Estimates, from a fitted model

Columns: ML-estimated atomic volume Ω [Å³]; ML-estimated room-temperature thermal conductivity [W/(m K)]
MgSb = 27.2, 2.90
Ni3Mo2RuO11 (P-1, No. 2) = 11.20, 3.38
LiAgF3 = 11.54, 2.13
Cs0.7Li0.3Ru4O8 (I4/m, No. 87) = 12.09, 3.45
H3N11O2 = 10.65, 2.29
InRhO3 = 11.08, 8.0
RbIBr2 = 37.8, 0.500
Cu4H6O5N3Cl = 10.51, 1.54
Na2Cu2Ge4H4O13 = 11.37, 2.75
AlInBr3 = 33.4, 0.66
Sr8Al4Ag3N5 = 22.2, 5.8
LaGe3B2 = 16.43, 16.9
Hg4Ni5Te3O18 = 11.96, 3.23
TaGe3H5Cl5N = 19.24, 1.17
TbLiWO6 (P21/c) = 11.93, 2.15
LaAs2C2H8O6 (P-1, No. 2) = 11.39, 1.29
Eu2Fe3In2Te2Se2 = 23.7, 1.16
MgTi4MnZnCoO12 = 10.58, 2.58
MgTlHTeO5 = 13.16, 1.67
LaSiTe = 27.5, 7.7
Fe3P3PbO12 = 12.18, 2.85
RbBP2O7 = 13.76, 1.97
SrYFeCuO5 = 12.17, 4.51
Rb2GeSi3O9 (P63/m) = 13.38, 2.44